Neural-network predictions for known or invented materials.

ML-r2SCAN run on orthorhombic Y₃VCo₂In₂Sn in No. 38 finished: estimated band gap = 0.0 eV
ML-r2SCANh run on orthorhombic BaAu₂SiO₄ in No. 23 finished: estimated band gap = 2.1 eV